Machine-learning estimates, not calculations

1. BeO(0001)A with a Ti₃O(0001) overlayer: ML-estimated r2SCAN+rVV10 (remark: this method failed a lab check: work of separation) work of separation 3.59 J/m^2
2. Mo(110) deposited on ReB₂(11−20): ML-estimated r2SCAN+rVV10 (remark: this method has passed no lab check, and failed one on pairs that react) work of separation 5.59 J/m^2
3. CrSb(0001) with an Ag(100) overlayer: ML-estimated r2SCAN+rVV10 work of separation 1.79 J/m^2
4. PbSe(100) with a Ta(110) overlayer: ML-estimated r2SCAN+rVV10 (remark: this method failed a lab check: work of separation) work of separation 2.6 J/m^2
5. KAs(001) with a LaRh₂(111) overlayer: ML-estimated r2SCAN+rVV10 (remark: this method failed a lab check: work of separation) work of separation 1.15 J/m^2
6. P42/mnm MgF2(101) on R-3 CaSnO3(0001): ML-estimated r2SCAN+rVV10 work of separation 0.7 J/m^2
7. RhTe(10-10) with a CuAu(001) overlayer: ML-estimated r2SCAN+rVV10 work of separation 1.93 J/m^2
8. W₂C(010) with a Cd(0001) overlayer: ML-estimated r2SCAN+rVV10 work of separation 2.32 J/m^2
9. LiC(101) with a Sr₂B₂O₅(001) overlayer: ML-estimated r2SCAN+rVV10 work of separation 0.89 J/m^2
10. I4/mmm TiH2(101) on Im-3m Ta(100): ML-estimated r2SCAN+rVV10 work of separation 3.28 J/m^2
11. Pm-3m Ba3SnO(110) on P63/mmc Lu(0001): ML-estimated r2SCAN+rVV10 work of separation 1.06 J/m^2
12. I4/m Hf5Te4(110) on Pm-3m SrHg(100): ML-estimated r2SCAN+rVV10 work of separation 1.02 J/m^2
13. BaPdS₂(110) with a Co₂FeSi(110) overlayer: ML-estimated r2SCAN+rVV10 (remark: this method failed a lab check: work of separation) work of separation 1.67 J/m^2
14. CuZn(110) on Mo-ended Mo2B(001) (CuAl2 structure): ML-estimated r2SCAN+rVV10 (remark: this method has passed no lab check, and failed one on pairs that react) work of separation 3.71 J/m^2
15. P4/mmm TiAlN2(001) [rock salt (100)] on Fd-3m MgIn2S4(100): ML-estimated r2SCAN+rVV10 (remark: this method failed a lab check: work of separation) work of separation 1.33 J/m^2
16. YOF(0001) with a SrCl₂(111) overlayer: ML-estimated r2SCAN+rVV10 work of separation 0.31 J/m^2